Machine-learning estimates, not calculations

When the Cmcm ScSi (001)/Im-3m K (110) interface is calculated with ML-predicted r2SCAN+rVV10, the separation work is 0.72 J/m².
When the I4/mcm Ta₂Ni (211)/Fm-3m Ca (110) interface is calculated with ML-predicted r2SCAN+rVV10, the separation work is 2.16 J/m².
When La (111) deposited on Ta₂C (01−11) (anti-CdI2 type) is calculated with ML-predicted r2SCAN+rVV10 (remark: this method has passed no lab check, and failed one on pairs that react), the ideal work of separation (W_sep) is 2.64 J/m².
We ran ML-predicted r2SCAN+rVV10 on Fm-3m NaI(100) on F-43m CdSe(100) and found that its separation work is 0.42 J/m².
We ran ML-predicted r2SCAN+rVV10 on the Fm-3m Rh (110)/I4/mmm Bi₂O₂Se (101) interface (remark: this method failed a lab check: work of separation) and found that its separation work is 1.83 J/m².
We ran ML-predicted r2SCAN+rVV10 on the P6₃/mmc Nb₂AlC (10-10)/P-6m2 LiPd (10-10) interface and found that its separation work is 2.56 J/m².
We ran ML-predicted r2SCAN+rVV10 on the P-3m1 Co₂AlSi₂ (11-20)/Pm-3n Nb₃Sn (110) interface and found that its separation work is 4.03 J/m².
When the I4/m Ti₅Se₄ (100)/Im-3m Fe (110) interface is calculated with ML-predicted r2SCAN+rVV10, the separation work is 2.3 J/m².
When Sc (0001) deposited on KTaO₃ (110) (cubic perovskite type) is calculated with ML-predicted r2SCAN+rVV10 (remark: this method failed a lab check: a work of adhesion's change between two substrates), the ideal work of separation (W_sep) is 2.41 J/m².
When Pm-3n Mo3Si(111) on Fm-3m HfO2(111) is calculated with ML-predicted r2SCAN+rVV10 (remark: this method failed a lab check: work of separation), the separation work is 1.87 J/m².
When Pnma PtGe(101) on Immm RbO(011) is calculated with ML-predicted r2SCAN+rVV10 (remark: this method failed a lab check: work of separation), the separation work is 0.57 J/m².
When the Pm-3m CuAu₃ (110)/I4₁/amd Sn (100) interface is calculated with ML-predicted r2SCAN+rVV10, the separation work is 1.88 J/m².